Estimates, from a fitted model

# ML-estimated band gap [electronvolts]
Li2.5As0.1Se0.5: 2.69
CsTbO0.5S1.5: 3.42
Rb3AsF3Se9: 1.85
Cs2In8Se13 [P21/m]: 1.91
Te0.01Sn0.99I2: 2.31
La0.99Na0.01FeO3: 2.17
Cs0.2K0.8Br: 6.86
Ca2Ga2Se5: 2.34
Hf0.99Fe0.01S2: 2.01
Ni0.8Ca0.2O: 3.34
Cs2Cd0.33Hg5.67S7: 1.66
BAlS3: 3.61
H4C12S4Br2Cl2O2: 2.07
TlGa0.3Al0.7O2: 3.37
Ga1.5Cu0.15S2.85: 2.51
Cu3EuO12Sc4: 1.65
Cs2Sn2Zn3S8: 3.00
K0.06Na0.94I [#225]: 5.70
SrTi0.94Zr0.06O3: 3.22
Mn0.4Sc1.6O3 [#206]: 3.19
Al2ZrZnO6: 5.76
Nd0.03Y0.97H1.6O0.7: 2.74
EuCu1.92Ca0.08SnSe4: 1.59
FeCu2PtS4: 0.63